Estimates, from a fitted model

For each compound: ML-estimated polycrystalline shear modulus [GPa]; ML-estimated Debye temperature [K]; ML-estimated highest phonon frequency [cm⁻¹]; ML-estimated thermal conductivity κ [W/(m K)]
sodium hexafluoroindate: 22, 356, 537, 2.83
Tl0.8Mg0.2: 7.9, 98.2, 140, 34.9